# Surrogate-model predictions for possibly hypothetical materials (not calculations)

With ML-r2SCAN with HSE06 band edges, we obtain for an Inᵢ center in ordered In₀.₇₅Ga₁.₂₅O₃ (Ia-3d, no. 230) (in the growth environment that most promotes this defect) (remark: further charges may be stable) an energy of formation for net charge 0 with the electron chemical potential at the VBM of 5.48 eV.
With ML-r2SCAN with HSE06 band edges, we obtain for a V_F center in Rb₂UF₈ (I4/mmm, no. 139) (in the growth environment that most promotes this defect) (remark: further charges may be stable) an energy of formation for net charge 0 with the electron chemical potential at the VBM of 0.30 eV.
Calculations on a Sm_La center in LaVO₄ (Cmcm, no. 63) (in the growth environment that most promotes this defect) with ML-r2SCAN with HSE06 band edges (remark: further charges may be stable) yield an energy of formation for net charge 0 with the electron chemical potential at the VBM of 0.37 eV.
Calculations on Sr on Ag's site in Ag2MgSiSe3S (Cm) (in the growth that favours it most) with ML-r2SCAN with HSE06 band edges (remark: further charges may be stable) yield an energy of formation for net charge 0 with the electron chemical potential at the VBM of 2.47 eV.
With ML-r2SCAN with HSE06 band edges, we obtain for a V_S center in TlInS₂ (I4cm, no. 108) (in the growth environment that most promotes this defect) (remark: further charges may be stable) an energy of formation for net charge 0 with the electron chemical potential at the VBM of 1.02 eV.
Calculations on a Si_Te center in RbPd₂Te₃ (R-3m, no. 166) (in the growth environment that most promotes this defect) with ML-r2SCAN with HSE06 band edges (remark: further charges may be stable) yield an energy of formation for net charge 0 with the electron chemical potential at the VBM of 1.47 eV.
Calculations on an As_S center in tetragonal PtS (in the growth environment that most promotes this defect) with ML-r2SCAN with HSE06 band edges (remark: further charges may be stable) yield an energy of formation for net charge 0 with the electron chemical potential at the VBM of 1.61 eV.
Calculations on a Kᵢ center in KNaS (Pnma, no. 62) (in the growth environment that most promotes this defect) with ML-r2SCAN+rVV10 with HSE06 band edges (remark: further charges may be stable) yield an energy of formation for net charge 0 with the electron chemical potential at the VBM of 2.54 eV.